# A fitted model's guesses

With ML-DFT-r2SCAN, we obtain for monoclinic Ir2Zn2Ru3V [Cm, #8] a cohesive energy of 5.33 eV atom⁻¹.

Calculations on cubic Al2YLaO6 [Fd-3m, #227] with ML-r²SCAN + SOC yield a SOC-corrected r2SCAN band gap of 4.66 eV.

With ML-DFT-r2SCAN, we obtain for orthorhombic Ga2CoY [Cmcm, #63] a highest phonon frequency ω_max of 246 1/cm.

With ML-HSE06 + SOC, we obtain for an InAs/In0.125Al0.875As0.5Sb0.5 heterostructure, coherently strained to (110)-oriented InAs0.875Sb0.125 a predicted bandgap of the second layer of 1.33 eV.

With ML-DFT-r2SCAN, we obtain for orthorhombic Cu3Ta3Sc2Zr4C6 [Immm, #71] a DOS at EF of 0.406 per eV per atom.

Calculations on a triclinic Zr3La4O12(1 0 0) slab [P1, #1] with ML-DFT-r2SCAN yield a height of occupied surface states above the valence-band maximum (VBM) of 0.365 eV.

Calculations on cubic zinc rhodium oxide [Fd-3m, #227] (calculated at 300 K) with ML-DFT-r2SCAN yield a median lifetime of heat-carrying phonons of 53 ps.

With ML-DFT-r2SCAN, we obtain for monoclinic Co2YO4 [P2, #3] (calculated at 300 K) a κph with boundary scattering for 100 nm grains of 4.04 W m⁻¹ K⁻¹.

Calculations on interstitial Se in CsCuZrSe3 [Cmcm] (in the growth that favours it most) with ML-r²SCAN+rVV10 with HSE06 band edges (remark: further charges may be stable) yield a defect formation energy of the +2 charge state for EF at the valence band edge of 1.83 eV.

With ML-DFT-r2SCAN, we obtain for trigonal Ag4Ti2Sc3 [P-3m1, #164] a universal elastic anisotropy index of 1.39.

With ML-r²SCAN+rVV10, we obtain for LaMg3 (100) (Fm-3m) grown on PbTe (100) (Fm-3m), lattice match 2 a minimum interfacial distance of 2.91 Å.

With ML-r²SCAN+U, we obtain for triclinic MnMg2AsO6 [P1, #1] a C44 of 96.0 GPa.